A fitted model's guesses for real and hypothetical materials (not calculations)

formula	symmetry	case	method	remark	result
amorphous Si0.6Hf0.4O2 on InP	-	-	ML-r²SCAN with hybrid band edges	a learned potential made the glass; this method failed a lab check	conduction band offset (CBO, Si$_{0.6}$Hf$_{0.4}$O$_{2}$ relative to InP) 3.72 eV
monoclinic InGa$_{3}$N$_{4}$(010) [wurtzite (11-20)]/orthorhombic Ba$_{2}$ZnSb$_{2}$(010) junction	-	-	ML-r²SCAN+rVV10	this method failed a lab check	interfacial work of separation 1.00 J/m2
ringwoodite (Mg$_{2}$SiO$_{4}$)	-	Li substitutional on Mg	ML-DD-RSH-CAM	further charges may be stable	(0/−) defect level above the top of the valence band 2.63 eV
Na$_{3}$ErV$_{2}$O$_{8}$	P2$_{1}$/c	-	ML-r²SCANh	4f levels left out	predicted bandgap energy 4.93 eV
MgBe2Cd7Te7Se3	P-1	-	ML-r²SCAN+rVV10	-	B$_{0}$ 46.0 GPa
rhombohedral MgAl$_{2}$Se$_{4}$(0001)/cubic CdS(111)A	-	-	ML-r²SCAN+rVV10 with HSE06 band edges	-	valence band offset E$_{v}$(MgAl$_{2}$Se$_{4}$) − E$_{v}$(CdS) -0.10 eV
NaLi$_{3}$BeSnF$_{8}$	Cm	-	ML-r2SCAN	-	predicted bandgap energy 4.98 eV
Sr$_{3}$PbSe$_{4}$	Cmmm	Sr diffusion via vacancies, ion charge: 2, path: the easiest	ML-r²SCAN on a learned potential's paths	-	migration energy barrier 1.60 eV
BaHgGeS$_{4}$	P1	-	ML-r²SCAN+rVV10	-	B$_{0}$ 32.5 GPa
Mg(0001)/FeB-type TiSi(210) interface	-	-	ML-r²SCAN+rVV10	this method failed a lab check	interfacial work of separation 1.66 J/m2
amorphous Sb42Al40Sc12Ti6 oxynitride with 30% N	-	-	ML-HSE06	a learned potential made the glass	predicted band gap including tail states 3.04 eV
cubic HfO$_{2}$(111)/X$_{1}$-La$_{2}$SiO$_{5}$(100)	-	-	ML-r²SCAN+rVV10 with HSE06 band edges	-	valence band offset E$_{v}$(HfO$_{2}$) − E$_{v}$(La$_{2}$SiO$_{5}$) -0.16 eV
titanium-antimony-sulfur glass (30 at.% Ti, 44 at.% Sb and 26 at.% S)	-	-	ML-r²SCAN with HSE06's shift	a learned potential made the glass; this method failed a lab check	predicted Tauc gap 1.28 eV
BeInGaSe$_{4}$	I$\bar{4}$	Li substitutional on Be	ML-DD-RSH-CAM	further charges may be stable	(0/−) defect level above the top of the valence band 0.39 eV
Bi	R$\bar{3}$m	dilute Cr dopant	ML-r²SCAN+rVV10	-	ΔH$_{sol}$ (elemental solute reference) 1.63 eV
YScIn2Ag16	R3m	(01-12) surface	ML-r2SCAN	-	WF 4.15 eV